Predictions of a model fitted to DFT for known or invented materials (not simulated directly).

At the ML-DFT (r2SCAN) level, KCl (space group P63mc) shows a largest thickness coupling k2 of 9.6 %.
At the ML-DFT (r2SCAN) level, CaCdSi2P4 (space group I-4, no. 82) shows a largest thickness coupling k2 of 3.0 %.
At the ML-DFT (r2SCAN) level, La5Y3O12 (space group I212121, no. 24) shows a largest thickness coupling k2 of 0.0 %.
At the ML-DFT (r2SCAN) level, LiNO2 (space group Fdd2) shows a largest thickness coupling k2 of 1.2 %.
At the ML-DFT (r2SCAN) level, ZnCdSi2P4 (space group I-4, no. 82) shows a largest thickness coupling k2 of 0.0 %.
At the ML-DFT (r2SCAN) level, BaLaAl3O7 (space group P21, no. 4) shows a largest thickness coupling k2 of 2.8 %.
According to ML-DFT (r2SCAN), Li18Ta17TcO36 (space group P3m1) has a largest thickness coupling k2 of 0.4 %.
According to ML-DFT (r2SCAN), TaNb3Ga4O16 (space group P3c1, no. 158) has a largest thickness coupling k2 of 1.4 %.
According to ML-DFT (r2SCAN), CaZnGe2P4 (space group I-4, no. 82) has a largest thickness coupling k2 of 2.4 %.
According to ML-DFT (r2SCAN), NaB4O6Cl (space group C2, no. 5) has a largest thickness coupling k2 of 2.1 %.
At the ML-r2SCAN+rVV10 and r2SCAN level, BeMgSn2As4 (space group I-42m, no. 121) shows a largest thickness coupling k2 of 0.0 %.
At the ML-r2SCAN+rVV10 and r2SCAN level, AgZnGaSe3 (space group Cm) shows a largest thickness coupling k2 of 0.3 %.